# Predictions of a model fitted to DFT for known or invented materials (not calculations)

Within ML-r²SCAN, a film of CoTc on a-SiO2 (remark: a learned potential made the glass) is found to have a work per unit area to separate the interface without relaxation of 1.18 J/m².
Within ML-r²SCAN, a film of Ti3Sr on a-HfO2 (remark: a learned potential made the glass) is found to have a work per unit area to separate the interface without relaxation of 2.87 J/m².